Estimated by a model fitted to DFT

At the estimated r2SCAN+rVV10 level, P6222 NbSi2(10-10) on Pn-3m SiC2N4(110) (remark: this method failed a lab check: work of separation) shows an ideal work of separation (W_sep) of 0.87 J/m^2.

According to estimated r2SCAN+rVV10, a Ni3B(010)/Ni3Ge(111) junction has an ideal work of separation (W_sep) of 4.52 J/m^2.

At the estimated r2SCAN+rVV10 level, a TiGe2(010)/MgBr2(0001) junction (remark: this method failed a lab check: work of separation) shows an ideal work of separation (W_sep) of 0.22 J/m^2.

At the estimated r2SCAN+rVV10 level, a Li(100)/Nb3Si(100) junction shows an ideal work of separation (W_sep) of 2.02 J/m^2.

At the estimated r2SCAN+rVV10 level, a NbSb2(20-1)/rhombohedral LaAlO3(10-14) junction (remark: this method failed a lab check: work of separation) shows an ideal work of separation (W_sep) of 0.63 J/m^2.

According to estimated r2SCAN+rVV10, a TiN(100)/HfRu(111) junction has an ideal work of separation (W_sep) of 2.63 J/m^2.

According to estimated r2SCAN+rVV10, a PdAs2(111)/hexagonal MoS2(0001) junction (remark: this method failed a lab check: work of separation) has an ideal work of separation (W_sep) of 0.81 J/m^2.

According to estimated r2SCAN+rVV10, P63/mmc Os(0001) on Pnma PtSi(011) has an ideal work of separation (W_sep) of 3.64 J/m^2.

At the estimated r2SCAN+rVV10 level, an Al(111)/NbB2(0001) junction shows an ideal work of separation (W_sep) of 4.18 J/m^2.

At the estimated r2SCAN+rVV10 level, a NdHg(111)/CaCN2(01-12) junction (remark: this method failed a lab check: work of separation) shows an ideal work of separation (W_sep) of 0.72 J/m^2.

According to estimated r2SCAN+rVV10, a SrGa4(112)/Ag2F(10-10) junction has an ideal work of separation (W_sep) of 1.67 J/m^2.

According to estimated r2SCAN+rVV10, a TiB2(10-12)/ScSe(100) junction has an ideal work of separation (W_sep) of 2.05 J/m^2.

According to estimated r2SCAN+rVV10, a TaB2(10-12)/CoSi(100) junction has an ideal work of separation (W_sep) of 3.71 J/m^2.

At the estimated r2SCAN+rVV10 level, a Mo3B2(110)/CdZnTe2(100) [zincblende (110)] junction (remark: this method failed a lab check: work of separation) shows an ideal work of separation (W_sep) of 2.15 J/m^2.

At the estimated r2SCAN+rVV10 level, Pm-3m HfIr3(111) on Fm-3m Cs2GeF6(111) (remark: this method failed a lab check: work of separation) shows an ideal work of separation (W_sep) of 0.53 J/m^2.

According to estimated r2SCAN+rVV10, a Bi2Se3(0001)/hexagonal BN(0001) junction has an ideal work of separation (W_sep) of 0.26 J/m^2.